Machine-learning estimates, not calculations

We ran ML-estimated HSE06 on a nearest-neighbor Ti$_\text{Si}$–W$_\text{Si}$ pair in hafnium(IV) silicate (HfSiO$_{4}$) (#141) and found that its binding energy (positive if they attract) (Fermi level at the conduction band's bottom) is -1.16 eV.
When Nb$_\text{i}$ diffusion in 4H-carborundum (2+ charge state) is calculated with surrogate r2SCAN, the migration barrier is 2.69 eV.
When C$_\text{i}$ diffusion in β-trisilicon tetranitride (2+ charge state) is calculated with surrogate HSE06, the migration barrier is 1.02 eV.
We ran ML-predicted HSE06 on a nearest-neighbor B$_\text{Zr}$–F$_\text{O}$ pair in ordered Hf$_{0.5}$Zr$_{0.5}$O$_{2}$ (#7) (alloy in an ordered configuration) and found that its binding energy (positive if they attract) (B_Zr(0) + F_O(+1) → B_Zr–F_O(+1)) is 0.56 eV.
When Al on In's site next to Re on In's site in InGaZnO4 (P2/m) (an ordered alloy) is calculated with estimated HSE06 (remark: shallow levels aren't counted), the transition level above valence band (+4/+3) is 1.17 eV.
We ran ML-estimated HSE06 on Sn on Zn's site next to interstitial Zn in wurtzite ZnO (P63mc) and found that its binding energy (positive if they attract) (Fermi level at the valence band's top) is -1.9 eV.
When a nearest-neighbor S$_\text{Si}$–Mn$_\text{i}$ pair in diamond cubic elemental silicon is calculated with estimated HSE06 (remark: shallow levels aren't counted), the transition level below conduction band (+1/0) is 0.11 eV.
When a nearest-neighbor K$_\text{Hf}$–Cu$_\text{i}$ pair in monoclinic hafnium(IV) oxide (#14) is calculated with surrogate HSE06, the binding energy (positive if they attract) (K_Hf(-3) + Cu_i(-1) → K_Hf–Cu_i(-4)) is 0.02 eV.
When a nearest-neighbor Ti$_\text{Ge}$–H$_\text{i}$ pair in alpha-quartz germanium(IV) oxide (#152) is calculated with estimated HSE06 (remark: shallow levels aren't counted), the transition level above valence band (+1/-1) is 4.57 eV.
We ran surrogate HSE06 on a nearest-neighbor As$_\text{N}$–Y$_\text{Ga}$ pair in hexagonal gallium mononitride and found that its binding energy (positive if they attract) (Fermi level at mid-gap) is -0.37 eV.
We ran ML-predicted HSE06 on a nearest-neighbor Ca$_\text{Ga}$–Sn$_\text{Ga}$ pair in β-gallium sesquioxide and found that its binding energy (positive if they attract) (Ca_Ga(0) + Sn_Ga(+1) → Ca_Ga–Sn_Ga(+1)) is 0.14 eV.
We ran estimated HSE06 on a nearest-neighbor S$_\text{O}$–H$_\text{i}$ pair in rutile tin(IV) oxide (#136) and found that its binding energy (positive if they attract) (S_O(0) + H_i(+1) → S_O–H_i(+1)) is 0.16 eV.
When a nearest-neighbor Be$_\text{Zr}$–V$_\text{Zr}$ pair in monoclinic zirconium(IV) oxide is calculated with ML-predicted HSE06, the binding energy (positive if they attract) (Be_Zr(0) + v_Zr(0) → Be_Zr–v_Zr(0)) is 1.47 eV.
When a nearest-neighbor Al$_\text{O}$–P$_\text{Al}$ pair in alpha-aluminum(III) oxide (#167) is calculated with ML-estimated HSE06, the binding energy (positive if they attract) (Al_O(-1) + P_Al(-1) → Al_O–P_Al(-2)) is 3.58 eV.
We ran ML-estimated HSE06 on a nearest-neighbor Y$_\text{Ti}$–Co$_\text{i}$ pair in anatase titanium(IV) oxide and found that its binding energy (positive if they attract) (Y_Ti(0) + Co_i(+3) → Y_Ti–Co_i(+3)) is 0.15 eV.
We ran ML-estimated HSE06 on a nearest-neighbor La$_\text{C}$–O$_\text{i}$ pair in carbon (C) (#227) (remark: shallow levels aren't counted) and found that its transition level below conduction band (0/-1) is 2.21 eV.
When Au$_\text{i}$ diffusion in fluorite-type calcium difluoride (1+ charge state) is calculated with surrogate r2SCAN, the migration barrier is 1.25 eV.
We ran ML-estimated HSE06 on C on W's site next to interstitial Cr in 2H-WS2 (P63/mmc) and found that its binding energy (positive if they attract) (Fermi level at the valence band's top) is 1.49 eV.
We ran ML-HSE06 on Te$_\text{i}$ diffusion in zinc-blende gallium monoarsenide (neutral charge state) and found that its migration barrier is 1.04 eV.
We ran ML-HSE06 on the complex formed by B at the Zn position and a C interstitial in cubic ZnS and found that its binding energy (positive if they attract) (B_Zn(+1) + C_i(+2) → B_Zn–C_i(+3)) is 0.39 eV.
We ran ML-HSE06 on a nearest-neighbor C$_\text{Cu}$–C$_\text{O}$ pair in cuprite red copper oxide and found that its binding energy (positive if they attract) (C_Cu(0) + C_O(-1) → C_Cu–C_O(-1)) is 2.43 eV.
When a nearest-neighbor Nb$_\text{In}$–Se$_\text{P}$ pair in ZB indium monophosphide is calculated with ML-predicted HSE06 (remark: shallow levels aren't counted), the transition level above valence band (+2/+1) is 0.43 eV.
We ran ML-HSE06 on a nearest-neighbor Cd$_\text{Si}$–F$_\text{i}$ pair in alpha-quartz silicon(IV) oxide and found that its binding energy (positive if they attract) (Cd_Si(-1) + F_i(0) → Cd_Si–F_i(-1)) is 1.62 eV.
We ran surrogate HSE06 on a nearest-neighbor Mn$_\text{W}$–Li$_\text{i}$ pair in 2H-tungsten(IV) selenide and found that its binding energy (positive if they attract) (between neutral defects) is 0.97 eV.
When a nearest-neighbor Sn$_\text{B}$–H$_\text{i}$ pair in h-boron nitride is calculated with surrogate HSE06 (remark: shallow levels aren't counted), the transition level above valence band (+2/0) is 1.31 eV.
When a nearest-neighbor W$_\text{La}$–Cu$_\text{i}$ pair in rhombohedral lanthanum aluminium oxide is calculated with ML-HSE06, the binding energy (positive if they attract) (W_La(+3) + Cu_i(+1) → W_La–Cu_i(+4)) is 0.44 eV.
When a nearest-neighbor F$_\text{Se}$–Si$_\text{Zn}$ pair in zinc-blende ZnSe (#216) is calculated with ML-HSE06, the binding energy (positive if they attract) (F_Se(+1) + Si_Zn(+2) → F_Se–Si_Zn(+3)) is -0.47 eV.
When a nearest-neighbor In$_\text{Mo}$–Mg$_\text{Mo}$ pair in 2H-moly disulfide is calculated with ML-estimated HSE06, the binding energy (positive if they attract) (In_Mo(-2) + Mg_Mo(-1) → In_Mo–Mg_Mo(-3)) is -0.17 eV.